Surrogate-model predictions

compound  theory  remark  interface separation energy [J m⁻²]
magnesium (10-11) (P6_3/mmc)/Ti5Te4 (100) (I4/m) interface  ML-r²SCAN+rVV10  -  0.58
platinum manganese (110) (P4/mmm)/Ga4GeO8 (001) (C2/m) interface  ML-r²SCAN+rVV10  this method failed a lab check: work of separation  1.83
sodium (110) (Im-3m)/platinum ditelluride (0001) (P-3m1) interface  ML-r²SCAN+rVV10  -  0.94
thorium diselenide (001) (Pnma)/silica (100) (P4_32_12) interface  ML-r²SCAN+rVV10  -  2.26
I4/mmm In(110) on Fddd RuAl2(111)  ML-r²SCAN+rVV10  this method failed a lab check: work of separation  1.82
TiGa3 (101) (I4/mmm)/beryllium silicon nitride (010) (Pna2_1) interface  ML-r²SCAN+rVV10  this method failed a lab check: work of separation  1.83
iron rhodium (110) (Pm-3m)/La10Si8O3 (10-10) (P6/mmm) interface  ML-r²SCAN+rVV10  -  2.5
yttrium dodecaboride (110) (Fm-3m)/AlInAs2 (100) (P-4m2) [zincblende (110)] interface  ML-r²SCAN+rVV10  this method failed a lab check: work of separation  1.92
CuBS2 (103) (I-42d)/iron diphosphide (001) (Pnnm) interface  ML-r²SCAN+rVV10  -  1.32
Fd-3m LuIr2(110) on I-43d Bi4Ge3O12(110)  ML-r²SCAN+rVV10  this method failed a lab check: work of separation  2.52
neodymium monotelluride (100) (Fm-3m)/cobalt (10-10) (P6_3/mmc) interface  ML-r²SCAN+rVV10  -  2.08
LaRh (001) (Cmcm)/strontium nitride bromide (0001) (R-3m) interface  ML-r²SCAN+rVV10  this method failed a lab check: work of separation  0.6